Properties predicted by machine learning (not simulated directly):

Na2CuMnCl6 in C2/m was studied in ML-r2SCAN, where its maximum atomic magnetic moment μ_max equals 4.4 μ_B.
Within ML-r²SCAN+U, BaLiLaCrO6 in Cm is found to have a maximum atomic magnetic moment μ_max of 1.15 μ_B.
Within ML-r2SCAN, ordered Mg₀.₇₅Zn₀.₂₅CoSe₂ in P3̄m1, no. 164 is found to have a maximum atomic magnetic moment μ_max of 2.28 μ_B.
Within ML-r2SCAN, MnIn₄Co₁₂Ru in P6̄2m, no. 189 is found to have a maximum atomic magnetic moment μ_max of 3.39 μ_B.
Within ML-r2SCAN, Ba₂IrO₄ in P6̄2m, no. 189 is found to have a maximum atomic magnetic moment μ_max of 0.50 μ_B.
Within ML-r²SCAN+U, MgTiNi10RuO22 in C2 is found to have a maximum atomic magnetic moment μ_max of 1.65 μ_B.
Al₂VSe₄ in Cmmm, no. 65 was studied in ML-r²SCAN+rVV10, where its maximum atomic magnetic moment μ_max equals 2.38 μ_B.
Within ML-r2SCAN, MgHfIrAl in F-43m is found to have a maximum atomic magnetic moment μ_max of 0.219 μ_B.